Task: estimate the ML-HSE06 with spin–orbit coupling result for Si0.125Ge0.875/Si0.96875Sn0.03125 on Si(001) (remark: this method failed a lab check).
Answer: electron barrier from the first layer into the second layer -0.3 eV